Properties predicted by machine learning for known or invented materials (not first-principles results)

ML-r2SCAN run on Pd7AuSb2 in I4/mmm finished: imaginary part of the dielectric constant due to interband transitions at 2 eV = 15.3
ML-r2SCAN run on ordered Ba0.5Ca0.5AuGa in P-3m1 finished: imaginary part of the dielectric constant due to interband transitions at 2 eV = 13.6